SrFeCrO4 (P1), (-111)-oriented surface, from the bulk band edges by ML-HSE06 → ionization potential (IP) 5.70 eV
CsCeMo2O8 (P-3m1), (0001) surface, from the bulk band edges by ML-HSE06 → ionization potential (IP) 4.60 eV
potassium yttrium pentafluoride (K2YF5) (Pnma), (102)-oriented surface, from the bulk band edges by ML-r2SCAN → ionization potential (IP) 7.83 eV
HfGe2O6 (C2/c), (11-1)-oriented surface, from the bulk band edges by ML-r2SCAN → ionization potential (IP) 8.68 eV
GdBiN4 (C2/c), (110)-oriented surface, from the bulk band edges by ML-HSE06 → ionization potential (IP) 4.20 eV
NbOF3 (P-421m), (201) surface, from the bulk band edges by ML-r2SCAN+rVV10 → ionization potential (IP) 10.14 eV
Ho3Ga5O12 (Ia-3d), (310) surface, from the bulk band edges by ML-r2SCAN (remark: 4f levels left out) → ionization potential (IP) 7.21 eV
GeSi15 (P-1), (113) surface, from the bulk band edges by ML-HSE06 → ionization potential (IP) 5.21 eV